Surrogate-model predictions

We ran ML-predicted r²SCAN+rVV10 on SrMg (110) [Pm-3m] on top of Au (100) [Fm-3m] and found that its work of separation is 2.62 J/m2.